{"compound": "Zr0.43Hf0.37Mg0.2O1.137N0.442 glass", "method": "ML-r²SCAN+rVV10", "remark": "a learned potential made the glass", "volumetric mass density [g/cc]": 6.89}
{"compound": "GaN (0001)–NiGe interface", "method": "ML-r²SCAN with HSE06 band edges", "remark": "this method failed a lab check", "Φ_Bn [eV]": 1.18}
{"compound": "Rb2KPaS4", "space_group": "P-1", "method": "ML-HSE", "estimated band gap [eV]": 2.89}
{"compound": "HfTaMoTl", "space_group": "I4/mmm", "method": "ML-r²SCAN", "G-modulus [GPa]": 53}
{"compound": "2L-Mg2Co2Te5", "method": "ML-r²SCAN+rVV10", "remark": "this method failed a lab check", "interlayer separation energy [J/m^2]": 0.358}
{"compound": "Y6GaAs3Te2", "space_group": "C2/m", "system": "neutral vacancy on the Ga sublattice (V_Ga), at the Ga-rich extreme", "method": "ML-r²SCAN+rVV10", "formation energy E_f [eV]": 1.63}
{"compound": "Gd3VO7", "space_group": "Cmcm", "system": "temp. 300 K", "method": "ML-r²SCAN", "isotopically pure lattice thermal conductivity [W m⁻¹ K⁻¹]": 2.05}
{"compound": "ScNb2Zn4", "space_group": "I4/mmm", "system": "(001) surface", "method": "ML-GGA-PBEsol", "electron work function [eV]": 3.92}